Machine-learning estimates, not calculations

| Compound | Functional | Remark | Work of separation [J/m²] |
|---|---|---|---|
| P-3m1 SrMg2As2(0001) on R-3m RbNdO2(0001) | ML-predicted r2SCAN+rVV10 | - | 0.27 |
| Rh(110)/TaSe<sub>3</sub>(10-1) interface | ML-predicted r2SCAN+rVV10 | - | 1.51 |
| ScB<sub>2</sub>(0001)/LaRu<sub>2</sub>(100) interface | ML-predicted r2SCAN+rVV10 | - | 5.09 |
| Fm-3m YH2(111) on C2/c LuNbO4(110) | ML-predicted r2SCAN+rVV10 | this method failed a lab check: work of separation | 0.99 |
| Cu(110)/Al(110) interface | ML-predicted r2SCAN+rVV10 | - | 3.12 |
| P-3m1 HfTe2(0001) on Fd-3m Fe3O4(110) | ML-predicted r2SCAN+rVV10 | - | 0.63 |
| OsP<sub>2</sub>(001)/Ba<sub>3</sub>As<sub>2</sub>O<sub>8</sub>(0001) interface | ML-predicted r2SCAN+rVV10 | - | 0.81 |
| YPt<sub>3</sub>(100)/hexagonal C(0001) interface | ML-predicted r2SCAN+rVV10 | - | 0.67 |
| CoAl(110) on top of Nb<sub>2</sub>C(01−11) | ML-predicted r2SCAN+rVV10 | this method has passed no lab check, and failed one on pairs that react | 3.55 |
| La<sub>3</sub>TaO<sub>7</sub>(110)/AlAs(111)B interface | ML-predicted r2SCAN+rVV10 | - | 2.17 |
| P63/mmc CuS(0001) on Fd-3m Si(100) | ML-predicted r2SCAN+rVV10 | this method failed a lab check: work of separation | 1.88 |
| Cmcm YGe(001) on P6/mmm CoSn(10-10) | ML-predicted r2SCAN+rVV10 | - | 2.35 |
| TeO<sub>2</sub>(100)/Cs<sub>2</sub>P<sub>3</sub>(100) interface | ML-predicted r2SCAN+rVV10 | - | 0.52 |
| NbIr(101)/Pd<sub>3</sub>Sn(111) interface | ML-predicted r2SCAN+rVV10 | - | 3.97 |
| Im-3m Ta(100) on Pm-3m Cu3Au(100) | ML-predicted r2SCAN+rVV10 | - | 3.97 |
| Cu(110)/SrCO<sub>3</sub>(001) interface | ML-predicted r2SCAN+rVV10 | this method failed a lab check: work of separation | 0.64 |
| P6/mmm YGa2(11-20) on Im-3m K(110) | ML-predicted r2SCAN+rVV10 | - | 0.95 |
| Pm-3n V3Si(100) on Fm-3m NaH(100) | ML-predicted r2SCAN+rVV10 | this method failed a lab check: work of separation | 1.24 |
| Mg(10-10)/InI(111) interface | ML-predicted r2SCAN+rVV10 | this method failed a lab check: work of separation | 0.61 |
| Fm-3m Mg2Ge(111) on Pnma LaYO3(110) | ML-predicted r2SCAN+rVV10 | - | 1.17 |
| P6/mmm SrAg5(0001) on Fd-3m YNi2(111) | ML-predicted r2SCAN+rVV10 | - | 2.31 |
| Th(100)/KTbS<sub>2</sub>(10-14) interface | ML-predicted r2SCAN+rVV10 | this method failed a lab check: work of separation | 1.37 |
| monoclinic Ga<sub>2</sub>O<sub>3</sub>(100)/GaSb(110) interface | ML-predicted r2SCAN+rVV10 | - | 0.27 |
| NiSi<sub>2</sub>(111)/Pt<sub>2</sub>Si(100) interface | ML-predicted r2SCAN+rVV10 | - | 2.72 |
| Pd(001) on top of OsB<sub>2</sub>(110) | ML-predicted r2SCAN+rVV10 | this method has passed no lab check, and failed one on pairs that react | 4.09 |
| Pd(001) on top of Y<sub>2</sub>SiO<sub>5</sub>(001) | ML-predicted r2SCAN+rVV10 | this method failed a lab check: a work of adhesion's change between two substrates | 1.12 |
| Cmce CoGe2(201) on P63/mmc Ti3SiC2(0001) | ML-predicted r2SCAN+rVV10 | - | 4.5 |
| BaAgP(0001)/Ag<sub>4</sub>SiO<sub>4</sub>(101) interface | ML-predicted r2SCAN+rVV10 | - | 2.17 |
| Mo<sub>2</sub>GaC(10-10)/K<sub>2</sub>Se(110) interface | ML-predicted r2SCAN+rVV10 | this method failed a lab check: work of separation | 0.73 |
| TaTe<sub>4</sub>(100)/LaPt<sub>2</sub>(111) interface | ML-predicted r2SCAN+rVV10 | - | 2.62 |
| Ta(110)/SrSb<sub>2</sub>O<sub>6</sub>(11-20) interface | ML-predicted r2SCAN+rVV10 | this method failed a lab check: work of separation | 4.36 |
| YNi<sub>2</sub>(100)/YB<sub>4</sub>(001) interface | ML-predicted r2SCAN+rVV10 | - | 4.69 |